1. S7 Se21 Si8 Tl24 (No. 14), (100) slab: ML-r2SCAN meta-GGA ionization energy 4.94 eV
2. Ba6 S5 (No. 12): ML-r²SCAN+rVV10 shear modulus 20.8 GPa
3. ML GaSe on a W(100) electrode: ML-r²SCAN+rVV10 unrelaxed work of separation 4.58 J/m²
4. Th5Zr2 (C2/c): ML-r2SCAN meta-GGA phonon-limited resistivity at 300 K 86 μΩ cm
5. F1 Mg1 Sb1 Sr1 (No. 129), substitutional Te impurity at the F site (Te_F): ML-HSE06 hybrid DFT (remark: further charges may be stable) transition level above valence band (0/-1) 0.71 eV
6. Li2Cr2O7 (Pnma), at 300 K: ML-r2SCAN meta-GGA isotopically pure lattice thermal conductivity 1.27 W/(m K)
7. Cd(0001) on AlN(11−20) (wurtzite structure): ML-r²SCAN+rVV10 (remark: this method failed a lab check) work of separation 0.90 J/m²
8. Al2 In1 Ni2 O10 Ti2 (No. 8), (10-1) slab: ML-r²SCAN+U+rVV10 ionization energy 4.99 eV
9. Cr1 Cs3 S4 (No. 160): ML-r2SCAN meta-GGA shear modulus 6.1 GPa
10. stannite Cu2CdSnTe4(101) covered by orthorhombic GdAlO3(001): ML-r²SCAN+rVV10 with HSE06 band edges (remark: 4f levels left out) valence offset (film less substrate) -3.09 eV
11. O6 Pt1 Y2 (No. 14), at 300 kelvin: ML-r2SCAN meta-GGA isotopically pure lattice thermal conductivity 3.5 W/(m K)
12. KCaPO4 (P63): ML-r2SCAN meta-GGA static dielectric constant 7.3
13. Ru2Be2Al (P6/mmm), neutral Be vacancy, Be-rich: ML-r2SCAN meta-GGA formation energy 1.96 eV
14. Ag1 Ca7 Cl4 O12 V6 (No. 156): ML-r²SCAN+rVV10 formation energy -2.67 eV per atom
15. Ba2 N3 V1 (No. 64), substitutional C impurity at the N site (C_N): ML-HSE06 hybrid DFT (remark: further charges may be stable) transition level above valence band (+1/0) 0.39 eV
16. P-3m1 PtTe2(0001) on I4/mmm BaO2(110): ML-r²SCAN+rVV10 with HSE06 band edges (remark: this method failed a lab check) electron barrier 2.52 eV
17. CdNi on amorphous ZrO2: ML-r2SCAN meta-GGA (remark: a learned potential made the glass; this method failed a lab check) effective work function 3.89 eV
18. Hf1 Pb2 S6 Th1 (No. 14): ML-HSE06 hybrid DFT predicted band gap 2.55 eV
19. Cd(0001) on a Ta3N5(011) (pseudobrookite structure) substrate: ML-r²SCAN+rVV10 with HSE06 band edges electron barrier -0.03 eV
20. amorphous Ti76Y13Ta11 oxide: ML-r2SCAN meta-GGA (remark: a learned potential made the glass) formation energy -2.81 eV/atom
21. Ca1 Cs2 (No. 194), (0001) slab: ML-r²SCAN+rVV10 work function 2.11 eV
22. As3 Se1 Zr2 (No. 129), (112) slab: ML-RPBE adsorption energy of CO by RPBE -0.76 eV
23. Al1 As1 Se4 (No. 15), neutral Se-site vacancy (V_Se), in the selenium-rich limit: ML-HSE06 hybrid DFT formation energy 0.90 eV
24. cubic DyH2(111)/monoclinic As2Te3(100) interface: ML-r²SCAN+rVV10 with HSE06 band edges (remark: this method failed a lab check; 4f levels left out) electron barrier 0.13 eV
25. YNi/AlP(001) Schottky contact: ML-r²SCAN with HSE06 band edges (remark: this method failed a lab check) electron barrier 0.34 eV
26. fcc gold, dilute limit of Sn doping: ML-r2SCAN meta-GGA heat of solution from its element 0.10 eV
27. Ba1 F6 Sn1 Zn1 (No. 149): ML-r2SCAN meta-GGA electron effective mass 0.82 electron masses
28. Ag3 Ga3 P8 S4 Si5 (No. 1): ML-HSE06 hybrid DFT predicted band gap 2.20 eV
29. Ba2 Ca1 O3 (No. 70): ML-r2SCAN meta-GGA shear modulus 41.9 GPa
30. NiInGaS4 bilayer: ML-r²SCAN+rVV10 (remark: this method failed a lab check) work of separation 0.326 J/m²
31. thoreaulite (SnTa2O6), substitutional W impurity at the Ta site (W_Ta): ML-DD-RSH-CAM (remark: further charges may be stable) transition level above valence band (+1/0) 1.83 eV
32. Ga2 Mg4 Y1 (No. 136), (111) slab: ML-r2SCAN meta-GGA surface energy 0.93 J/m²